Machine-learning estimates, not calculations

ML-estimated HSE06 gives P on Ge's site next to Pd on Ge's site in zinc-blende SiGe [F-43m] (an ordered alloy) (remark: shallow levels aren't counted) an E(0/-1) - E_VBM of 0.74 eV. ML-HSE06 predicts that Au on C's site next to B on C's site in 3C-SiC [F-43m] has a pair binding energy for (Au(C)–B(C))⁺¹ formed from Au(C)⁺¹ + B(C)⁰ (positive = bound) of 1.14 eV.